# Values estimated by a neural network for possibly hypothetical materials (not simulated directly)

ML-r²SCAN predicts that a neutral Ga vacancy in Ga11Ni2Ge2P32 (space group Pmma) (Ga-rich) has a change in total magnetic moment of 0.0 μ_B.